At the ML-r2SCAN+rVV10 level, bilayer NbPdTe2 (remark: this method failed a lab check) shows a work of separation of 0.403 J/m².

According to ML-r2SCAN+rVV10, bilayer NiS2Cl2 (remark: this method failed a lab check) has a work of separation of 0.238 J/m².

According to ML-r2SCAN+rVV10, BL TiGeTe (remark: this method failed a lab check) has a work of separation of 0.462 J/m².

At the ML-r2SCAN+rVV10 level, BL NbFeTe3 (remark: this method failed a lab check) shows a work of separation of 0.336 J/m².

According to ML-r2SCAN+rVV10, BL LaAgSb2Te6 (remark: this method failed a lab check) has a work of separation of 0.351 J/m².

According to ML-r2SCAN+rVV10, bilayer Sn3P2Te6 (remark: this method failed a lab check) has a work of separation of 0.336 J/m².

According to ML-r2SCAN+rVV10, BL AlTe (remark: this method failed a lab check) has a work of separation of 0.215 J/m².

According to ML-r2SCAN+rVV10, bilayer ZrS (remark: this method failed a lab check) has a work of separation of 0.480 J/m².